Properties predicted by machine learning:

ML-r2SCAN+rVV10 and r2SCAN gives OsV2N6H6 (P63/mcm) an electron Frohlich coupling of 1.07. ML-r2SCAN+rVV10 with HSE06 band edges gives V_Rb in Rb₃PaSe₄ (Cmmm) (in the growth that favours it most) (remark: further charges may be stable) a formation energy with Fermi level at valence band top (charge +2) of 0.83 eV. ML-r²SCAN gives PrNiSb2 (P4/nmm) (remark: 4f moments left out) a size of the spin polarisation at Fermi level of 1.5 %. ML-r²SCAN predicts that CaMgTi2Ga2N2 (P-3m1) has a mean interband ε2 from 800 to 2500 nm of 28.6.